Rough figures, taken from calculations and perturbed at random

Formula  Space group  Case  Method  Remark  Result
bixbyite O$_{3}$Y$_{2}$  -  Au hopping between interstitial positions, 1- charge state  approximate DFT-HSE06  -  3D migration energy barrier E$_{m}$ 1.49 eV
corundum Al$_{2}$O$_{3}$  -  diffusion of the $\mathrm{Zn_{Al}}$-$\mathrm{V_{Al}}$ complex, 4- charge state  approximate DFT-r2SCAN  The guest and the vacancy have formal charges of one sign, so they may repel, and be kept together only by the definition  ΔE$_{m}$ ([1 2 $\bar{1}$] direction) 2.23 eV
rutile GeO$_{2}$  -  Zr hopping between interstitial positions, 4+ charge state  approximate DFT-HSE06  In r2SCAN a form with the displaced host atom further from the guest, or the host further rearranged, lies up to 0.6 eV below the lowest compact form  3D migration energy barrier E$_{m}$ 1.29 eV
TiSi2  Fddd  Mn migration by the vacancy mechanism, C54, on Ti's site, paired with a vacancy of Ti  approximate DFT-r2SCAN  -  ΔE$_{m}$ ([0 1 1] direction) 4.48 eV
monoclinic O$_{2}$Zr  -  Ga hopping between interstitial positions, 3+ charge state  approximate DFT-r2SCAN  -  migration barrier within the (1 0 0) plane 2.01 eV
rhombohedral AlLaO$_{3}$  -  N hopping between interstitial positions, 1- charge state  approximate DFT-HSE06  -  3D migration energy barrier E$_{m}$ 1.27 eV
zinc-blende AsGa  -  Mo hopping between interstitial positions, 2+ charge state, unpaired electrons: 2  approximate DFT-r2SCAN  If the spin changes on the way, to 4 unpaired electrons, the barrier in r2SCAN could be as low as 1.17 eV; If the spin changes on the way, to 4 unpaired electrons, the barrier in HSE06 could be as low as 1.20 eV  3D migration energy barrier E$_{m}$ 1.46 eV
HfSiO4  I41/amd  Pd migration by the interstitial mechanism, zircon-type, charge 0  approximate DFT-HSE06  -  ΔE$_{m}$ ([0 0 1] direction) 0.47 eV
zinc-blende BN  -  As hopping between interstitial positions, 1- charge state  approximate DFT-HSE06  -  3D migration energy barrier E$_{m}$ 7.13 eV
orthorhombic N$_{2}$OSi$_{2}$  -  Ag hopping between interstitial positions, 1+ charge state  approximate DFT-r2SCAN  -  ΔE$_{m}$ ([0 0 1] direction) 0.51 eV
zinc-blende GaSb  -  P hopping between interstitial positions, 1- charge state  approximate DFT-r2SCAN  The final single points moved r2SCAN's barrier by +0.25 eV, so it depends on the k-points, or on which electronic state a run finds  3D migration energy barrier E$_{m}$ 0.95 eV
rock-salt NZr  -  diffusion of the $\mathrm{Co_{Zr}}$-$\mathrm{V_{Zr}}$ complex  approximate DFT-r2SCAN  The lowest form has the vacancy as far from the guest as the definition allows, so they may repel, and be kept together only by the definition  3D migration energy barrier E$_{m}$ 3.61 eV
WC-type NTa  -  diffusion of the $\mathrm{W_{Ta}}$-$\mathrm{V_{Ta}}$ complex  approximate DFT-r2SCAN  -  ΔE$_{m}$ ([0 0 1] direction) 3.99 eV
rhombohedral FOY  -  C hopping between interstitial positions, 2- charge state  approximate DFT-r2SCAN  At the highest saddle the closed shell isn't the lowest electronic state  migration barrier within the (0 0 1) plane 1.83 eV
rutile O$_{2}$Sn  -  La hopping between interstitial positions, 3+ charge state  approximate DFT-HSE06  The lowest form's or the saddle's largest moves, in the smaller cell and then in HSE06, add up to over 0.8 Å, so HSE06's value is less sure  3D migration energy barrier E$_{m}$ 1.98 eV
zinc-blende SeZn  -  Ga hopping between interstitial positions, 1+ charge state  approximate DFT-HSE06  -  3D migration energy barrier E$_{m}$ 0.32 eV